# ML estimates

Within ML-r²SCAN+rVV10, the (100) surface of AuInGeSe3 [Cmcm] is found to have a VBM depth below vacuum of 5.43 eV.
Within ML-r²SCAN+rVV10, the (011̄1) face of Sr₂CaTe₃ [P3̄m1] is found to have a VBM depth below vacuum of 4.69 eV.
The (100) face of KVO₂(ZrO₄)·H₂O [P2₁/c] was studied in ML-DFT-r2SCAN, where its VBM depth below vacuum equals 6.12 eV.
The (010) surface of AlO(OH) [Pmn21] was studied in ML-r²SCAN+U, where its VBM depth below vacuum equals 5.50 eV.
Within ML-DFT-r2SCAN, the (010) face of Sr₃ZrSe₅ [C2/c] is found to have a VBM depth below vacuum of 4.56 eV.
The (001) surface of PaU2O8 [Pmma] was studied in ML-DFT-r2SCAN, where its VBM depth below vacuum equals 5.49 eV.
The (331) surface of TaAg3Po4 [P-43m] was studied in ML-r²SCAN+rVV10, where its VBM depth below vacuum equals 4.53 eV.
Within ML-r²SCAN+rVV10, the (11-20) surface of P4S3 [R3m] is found to have a VBM depth below vacuum of 6.16 eV.
Within ML-r²SCAN+U, the (100) face of NiRbO₃ [P2₁/c] is found to have a VBM depth below vacuum of 4.25 eV.
Within ML-r²SCAN+rVV10, the (121) face of K₂NdScS₄ [P2/c] (remark: 4f levels left out) is found to have a VBM depth below vacuum of 4.93 eV.
The (210) face of SrCaTi₂O₆ [Pmn2₁] was studied in ML-DFT-r2SCAN, where its VBM depth below vacuum equals 6.38 eV.
The (301) face of BaPbZr₂O₆ [Imm2] was studied in ML-DFT-r2SCAN, where its VBM depth below vacuum equals 5.27 eV.
Within ML-r²SCAN+rVV10, the (110) face of PbTi₇O₁₆ [P1] is found to have a VBM depth below vacuum of 7.60 eV.
The (001) face of InAl₂TiO₆ [P4mm] was studied in ML-DFT-r2SCAN, where its VBM depth below vacuum equals 4.19 eV.
The (103) face of Cu₂GaAlTe₄ [I4̄] was studied in ML-DFT-r2SCAN, where its VBM depth below vacuum equals 4.95 eV.
Within ML-r²SCAN+U, the (001) surface of WO3 [P21/c] is found to have a VBM depth below vacuum of 8.08 eV.
The (101̄1) face of Y₂CuFeO₅ [P31m] was studied in ML-DFT-r2SCAN, where its VBM depth below vacuum equals 4.32 eV.
Within ML-r²SCAN+rVV10, the (11̄0) face of lithium dimolybdate [P1̄] is found to have a VBM depth below vacuum of 7.78 eV.
The (110) face of BaRa₃Ge₂O₈ [Cmc2₁] was studied in ML-r²SCAN+rVV10, where its VBM depth below vacuum equals 4.44 eV.
Within ML-DFT-r2SCAN, the (100) surface of AcAl3O6 [C2/c] is found to have a VBM depth below vacuum of 5.91 eV.
The (10-1) surface of Mg7Ge9O24 [P1] was studied in ML-DFT-r2SCAN, where its VBM depth below vacuum equals 5.71 eV.
Within ML-r²SCAN+D4, the (011) surface of SiSe [Pnma] is found to have a VBM depth below vacuum of 4.85 eV.
Within ML-DFT-r2SCAN, the (112̄0) face of potassium trichlorostannate [R3c] is found to have a VBM depth below vacuum of 6.20 eV.
Within ML-DFT-r2SCAN, the (210) face of (SbH₄)₂NaInF₆ [Fm3̄m] is found to have a VBM depth below vacuum of 6.69 eV.